A (010)-oriented surface of PtPd7Sn8Ca3Na2 (Cm) was studied in an ML model of the study of adsorption in HSE06+D4 (starting from r2SCAN+rVV10's structures), where its ΔE_S* (HSE06+D4) equals -1.66 eV.
amorphous Y0.6B0.4O0.91N0.39/3C-SiC was studied in ML-r2SCAN with hybrid band edges (remark: a learned potential made the glass; this method failed a lab check), where its conduction band offset (Y0.6B0.4O0.91N0.39 relative to 3C-SiC) equals 2.57 eV.
a-Zn0.5W0.39Sn0.11O1.89 was studied in ML-r2SCAN+rVV10 (remark: a learned potential made the glass), where its mass density equals 6.10 g/cm3.
Within ML-r2SCAN+rVV10, ordered BaTe0.25Se0.75 (R3m) (300 K) is found to have a phonon thermal conductivity of the isotopically pure crystal of 2.83 W m⁻¹ K⁻¹.
Within ML-DFT-r2SCAN, Al4Ni2Ti3 (C2/m) is found to have a G of 81 GPa.
Within ML-r2SCAN+rVV10, a two-layer NiI2 slab (remark: this method failed a lab check) is found to have a separation energy per unit area of 0.228 J m⁻².
amorphous SiO2/HfO2 with an oxide layer of 50% Ca and 50% Ti was studied in ML-DFT-r2SCAN (remark: a learned potential made the glass; this method failed a lab check; the HfO2 is largely crystalline), where its Vth shift equals -0.442 V.
Within ML-r2SCAN+rVV10, a (021)-oriented surface of SnNa2Se2 (Pbcn) is found to have an ionisation energy of 4.26 eV.
AlGaMnTe4 (Pmn21) was studied in ML-r2SCAN+rVV10, where its valence-band hole effective mass equals 0.81 m_e.
Within ML-DFT-r2SCAN, a (210)-oriented surface of Y5N4 (P-1) is found to have an electron work function of 2.24 eV.
Ca2Nb2O7(110) on top of MgTi2O5(001) was studied in ML-r2SCAN+rVV10 (remark: this method failed a lab check), where its work of separation per unit area equals 1.24 J m⁻².
Within ML-optB86b-vdW, GaYO3 (R3c) is found to have an estimated E_gap of 3.82 eV.
A (100)-oriented surface of HgPtO2 (I-42d) was studied in ML-DFT-r2SCAN, where its surface energy per unit area equals 0.47 J m⁻².
Within ML-DFT-r2SCAN, Rb5NpS6 (C2/m) is found to have a bulk modulus of 21.2 GPa.
a-Ge0.12As0.11Se0.77 was studied in ML-r2SCAN+rVV10 (remark: a learned potential made the glass), where its Young's modulus of elasticity equals 13.0 GPa.
a-SiAlOxNy (Si:Al = 93:7, O:N = 69:31) was studied in ML-DFT-r2SCAN (remark: a learned potential made the glass), where its energy of formation equals -2.24 eV atom⁻¹.